Rough figures, taken from calculations and perturbed at random

{"compound": "alpha-quartz silicon(IV) oxide", "space_group": "#154", "system": "substitutional Sn impurity at the Si site adjacent to a F interstitial defect", "method": "approximate DFT-HSE06", "remark": "Sn_Si–F_i can rearrange into a lower defect", "(0/-1) acceptor level above the valence band [eV]": 1.52}
{"compound": "ferroelectric orthorhombic hafnium(IV) oxide", "system": "substitutional Mg impurity at the Hf site adjacent to a substitutional N impurity at the O site", "method": "approximate DFT-HSE06", "(+3/+2) triple donor level above the valence band [eV]": 1.91}
{"compound": "In2O3", "space_group": "Ia-3", "system": "As migration by the interstitial mechanism, bixbyite, charge +5", "method": "approximate DFT-r2SCAN", "remark": "r2SCAN's barrier changed by -0.31 eV from the smaller supercell to the larger, so it may not be converged in the cell's size; In r2SCAN a form with the displaced host atom further from the guest, or the host further rearranged, lies up to 0.2 eV below the lowest compact form", "ΔEm for 3D migration [eV]": 1.16}
{"compound": "HfZrO4", "space_group": "Pc", "system": "La on Hf's site next to Ta on Hf's site, an ordered alloy", "method": "approximate DFT-HSE06", "remark": "some electrons of La_Hf–Ta_Hf(-3) may be the host's own", "(-2/-3) triple acceptor level above the valence band [eV]": 5.2}
{"compound": "3C-carborundum", "system": "Mg_i diffusion, +2 charge state", "method": "approximate DFT-HSE06", "ΔEm for 3D migration [eV]": 2.77}